InSb0.3125P0.6875/Al0.75In0.25As heterojunction, (001) orientation, at the in-plane lattice constant of GaSb by ML-HSE06 + SOC (remark: this method failed a lab check) → electron barrier from the first layer into the second 0.53 eV
Ta3AlNd2 (P6/mmm) by ML-DFT (r2SCAN) → resistivity at 300 K 97 μΩ cm
Mn3Ni in contact with HfO2 by ML-DFT (r2SCAN) (remark: a learned potential made the glass; this method failed a lab check) → effective work function 4.14 eV
CrNa3Cl6 (P-6) by ML-r2SCAN+U+rVV10 → formation energy -1.80 eV/atom
amorphous Si54Ta34Al12 oxide by ML-hybrid DFT (HSE06) (remark: a learned potential made the glass) → predicted gap with tail states 4.98 eV
P6/mmm TaB2(0001) on C2/m HgCdO2(11-1) by ML-r2SCAN+rVV10 with HSE06 band edges (remark: this method failed a lab check) → electron barrier 0.08 eV
cubic SrCl2 (111)/orthorhombic Si2N2O (110) heterostructure by ML-r2SCAN+rVV10 with HSE06 band edges → valence offset (film less substrate) -1.02 eV
rutile-structured TiO2 (101)/Na (110) interface by ML-r2SCAN+rVV10 with HSE06 band edges → electron barrier 0.20 eV